Estimates for ideal, clean interfaces

{"compound": "Pmmm KAuO2(010) on P4/nmm LaOBr(001)", "method": "estimated r2SCAN+rVV10", "work of separation [J/m²]": 0.2}
{"compound": "Hf₅Si₃(101̄0) [P6₃/mcm]/MoS₂(0001) [P6₃/mmc] junction", "method": "estimated r2SCAN+rVV10", "remark": "this method failed a lab check: work of separation", "work of separation [J/m²]": 2}
{"compound": "P63/mmc V2GaC(0001) on Pm-3m RbAu(110)", "method": "estimated r2SCAN+rVV10", "remark": "this method failed a lab check: work of separation", "work of separation [J/m²]": 1.6}
{"compound": "R-3c Al2O3(0001) on Imma BaPbO3(121)", "method": "estimated r2SCAN+rVV10", "work of separation [J/m²]": 1.5}
{"compound": "SrP(101̄0) [P6̄2m]/BaZrO₃(110) [Pm3̄m] junction", "method": "estimated r2SCAN+rVV10", "work of separation [J/m²]": 1.1}
{"compound": "P6/mmm CoSn(10-10) on P63/mcm Ta5N6(10-10)", "method": "estimated r2SCAN+rVV10", "work of separation [J/m²]": 3.3}
{"compound": "TiSi₂(010) [Cmcm]/K(100) [Im3̄m] junction", "method": "estimated r2SCAN+rVV10", "work of separation [J/m²]": 1}
{"compound": "YIr₂(111) [Fd3̄m]/HfS₂(0001) [P3̄m1] junction", "method": "estimated r2SCAN+rVV10", "remark": "this method failed a lab check: work of separation", "work of separation [J/m²]": 1.9}